Surrogate-model predictions

argutite (GeO2), Cd_Ge-F_i complex; ML-HSE06 (remark: shallow levels aren't counted); transition level above valence band (0/-1) 0.83 eV
zinc-blende GaAs, 1NN complex of interstitial Fe with a single B atom replacing Ga; surrogate HSE06 (remark: shallow levels aren't counted); transition level above valence band (+1/0) 0.79 eV
cubic Y2O3, interstitial carbon beside an yttrium vacancy; estimated HSE06 (remark: shallow levels aren't counted); transition level above valence band (-1/-2) 4.19 eV
monoclinic HfO2, Co_i-Co_i pair; ML-predicted HSE06 (remark: shallow levels aren't counted); E(+1/0) − E_VBM 4.07 eV
zinc-blende InP [F-43m], Cl atom at an interstitial site beside an Al_In substitution; ML-predicted HSE06 (remark: shallow levels aren't counted); (+1/-1) level measured from the valence band maximum 0.89 eV
monoclinic ZrO2 [P21/c], lithium in place of one zirconium atom paired with the oxygen vacancy; ML-HSE06 (remark: shallow levels aren't counted); thermodynamic +2/+1 level above the valence band 0.72 eV
quartz (SiO2) [P3221], P substituting for O with Te on the O sublattice as its nearest neighbour; surrogate HSE06 (remark: shallow levels aren't counted); transition level above valence band (+2/+1) 1.54 eV
bixbyite In2O3, substitutional Si on the In site and interstitial C on neighbouring sites; ML-predicted HSE06 (remark: shallow levels aren't counted); thermodynamic +3/+1 level above the valence band 2.24 eV
β-Si3N4 [P63/m], Li on the Si sublattice paired with Ti substituting for Si at nearest-neighbour distance; estimated HSE06 (remark: shallow levels aren't counted); thermodynamic 0/-1 level above the valence band 0.82 eV
tetragonal SrTiO3, Co_i defect as a nearest neighbour of a single Al atom replacing Ti; ML-estimated HSE06 (remark: shallow levels aren't counted); transition level above valence band (0/-1) 3.35 eV
zinc-blende BAs, complex of the Nb_B substitutional defect and one C atom in place of a host As atom at nearest-neighbour separation; ML-predicted HSE06 (remark: shallow levels aren't counted); thermodynamic charge transition level (+1/0) from the valence band 0.94 eV
4H-SiC [P63mc], Ge_Si substitution beside beryllium substituting for carbon; ML-predicted HSE06 (remark: shallow levels aren't counted); -1/-2 ionization level above the VBM 1.66 eV
wurtzite AlN, Sc-on-Al substitution as a nearest neighbour of the La-on-Al substitution; estimated HSE06 (remark: shallow levels aren't counted); position of the 0/-1 level above the VBM 5.53 eV
hexagonal BN, complex of Mo substituting for B and Sr replacing a B atom; estimated HSE06 (remark: shallow levels aren't counted); transition level above valence band (+2/+1) 1.27 eV
hafnon (HfSiO4), Ta_Hf substitutional defect immediately neighbouring Be on the Hf sublattice; ML-estimated HSE06 (remark: shallow levels aren't counted); location of ε(+2/+1) above the valence band edge 0.28 eV
α-Al2O3, Zn in place of one Al atom beside a P atom occupying an O site; estimated HSE06 (remark: shallow levels aren't counted); -1/-2 level, VBM-referenced 4.29 eV